compound  space group  theory  maximum thin-film energy harvesting figure of merit [GPa]
rhombohedral Zn$_{3}$In$_{2}$Se$_{6}$  R3, #146  ML-r2SCAN+rVV10 and r2SCAN  0.4
Al6GeSe10S  P42nm  ML-DFT (r2SCAN)  0.2
Rb2Fe3I8  Cm  ML-r2SCAN+rVV10 and r2SCAN  0.0
YNbPd2Sn2  Pmn21  ML-DFT (r2SCAN)  0.3
Sc3GaS6  Cmc21  ML-DFT (r2SCAN)  0.5
tetragonal Li$_{3}$Ga$_{3}$Se$_{2}$O$_{4}$  I-42d, #122  ML-r2SCAN+rVV10 and r2SCAN  1.5
monoclinic Au$_{2}$GeS$_{3}$  Cc, #9  ML-DFT (r2SCAN)  0.5
tetragonal Zr$_{2}$Zn$_{6}$PbF$_{24}$  I-4m2, #119  ML-r2SCAN and HSE06  0.7
Co2Ga10H10  P6422  ML-DFT (r2SCAN)  0.4
Cd2GeSiAs4  I-4  ML-r2SCAN+rVV10 and r2SCAN  0.1
hexagonal CsZn(CO₃)F  P-62m  ML-DFT (r2SCAN)  0.1
tetragonal Cu$_{2}$ScAlTe$_{4}$  I-4, #82  ML-r2SCAN+rVV10 and r2SCAN  0.0
hexagonal RbTlC$_{2}$O$_{4}$  P6$_{3}$mc, #186  ML-DFT (r2SCAN)  0.3
KRhO2  I-42d  ML-r2SCAN+U and HSE06  15.5
orthorhombic MgGeAsP  I2$_{1}$2$_{1}$2$_{1}$, #24  ML-r2SCAN+rVV10 and r2SCAN  0.3
rhombohedral CuNiO$_{3}$  R3, #146  ML-r2SCAN+U and HSE06  2.2
cubic In$_{3}$PS$_{4}$  I-43m, #217  ML-DFT (r2SCAN)  8.6
monoclinic K$_{6}$MnSe$_{4}$  Cm, #8  ML-r2SCAN+rVV10 and HSE06  2.1
orthorhombic Ba$_{2}$MgTiS$_{5}$  P2$_{1}$2$_{1}$2$_{1}$, #19  ML-r2SCAN+rVV10 and r2SCAN  0.4
Li3Ti2Zn2AgS8  Pm  ML-DFT (r2SCAN)  0.9
orthorhombic KAgGeO$_{3}$  Pna2$_{1}$, #33  ML-DFT (r2SCAN)  2.6
IrTeO4  I41md  ML-DFT (r2SCAN)  2.9
orthorhombic FrBi$_{2}$CsS$_{4}$  Cmc2$_{1}$, #36  ML-DFT (r2SCAN)  0.8
trigonal Ag$_{3}$Mg$_{2}$SbO$_{6}$  P3$_{1}$12, #151  ML-DFT (r2SCAN)  0.0